ML-r²SCAN+U gives Mg14GaTiO16 (space group Pmmm) a hole effective mass mh* of 10.1 m_e. ML-r²SCAN gives a-HfSiO4 covered by MnLa (remark: a learned potential made the glass) a W_sep (unrelaxed) of 2.28 J m⁻². ML-r²SCAN+rVV10 with HSE06 band edges gives Ga(010) on MgGa2O4(001) (spinel structure) a Schottky barrier to the conduction band of 1.66 eV. ML-r²SCAN gives Ca3ZnIn6Ga2Sb8 (space group R-3) a heat of formation of -0.41 eV/atom. ML-r²SCAN predicts that a-Al2O3 covered by crystalline V3Zr, interfacial oxygen 4.5 nm⁻² (remark: a learned potential made the glass) has a W_sep (unrelaxed) of 2.59 J m⁻². ML-r²SCAN+rVV10 predicts that the Ge1 Hg2 S4(100) surface (space group I-4) has an ionization potential of 6.24 eV. ML-r²SCAN predicts that Mg3Sb (space group P63/mmc) has a heat of formation of -0.16 eV/atom. ML-r²SCAN+rVV10 gives amorphous Se-Ge-As (35 at.% Ge and 29 at.% As, balance Se) (remark: a learned potential made the glass) a formation energy per atom of -0.05 eV/atom.